Estimated by a model fitted to DFT

{"formula": "4H-carborundum", "case": "carbon-site fluorine neighboring carbon-site chlorine", "xc": "ML-predicted HSE06", "remark": "shallow levels aren't counted", "acceptor ionization energy (-1/0) [eV]": 2.91}
{"formula": "polar orthorhombic hafnium dioxide", "case": "W_i migration, neutral", "xc": "estimated r2SCAN", "migration barrier [eV]": 2.25}